ML-r2SCAN gives InY$_3$N$_4$(102) surface (I$\bar{4}$2m, #121) an ionization potential of 3.41 eV.
ML-r2SCAN gives the (001) surface of RaCu2GeS4 (I-42m) an ionization potential of 4.96 eV.
ML-r2SCAN predicts that La$_3$YO$_6$(0001) surface (R$\bar{3}$, #148) has an ionization potential of 3.92 eV.
ML-r2SCAN+rVV10 gives Ca$_5$Ge$_2$N$_6$(11$\bar{1}$) surface (C2/m, #12) an ionization potential of 3.35 eV.
ML-r2SCAN gives NaLi$_2$PS$_4$(101) surface (I$\bar{4}$2m, #121) an ionization potential of 5.14 eV.
ML-r2SCAN predicts that Li$_4$TeO$_5$(010) surface (P$\bar{1}$, #2) has an ionization potential of 6.26 eV.
ML-r2SCAN+rVV10 predicts that Rb$_3$InSb$_2$S$_7$(010) surface (C2/m, #12) has an ionization potential of 4.77 eV.
ML-r2SCAN+rVV10 predicts that the (01-18) surface of MnAs2Se4 (R-3m) has an ionization potential of 4.97 eV.
ML-r2SCAN predicts that the (112) surface of AlVO4 (Cmcm) has an ionization potential of 8.02 eV.
ML-r2SCAN+rVV10 predicts that the (001) surface of FrTlBiPS6 (P1) has an ionization potential of 5.05 eV.
ML-r2SCAN predicts that KCd$_2$(BO$_3$)Cl$_2$(0001) surface (R32, #155) has an ionization potential of 6.62 eV.
ML-r2SCAN gives the (201) surface of PtSn7W8O32 (C2) an ionization potential of 5.92 eV.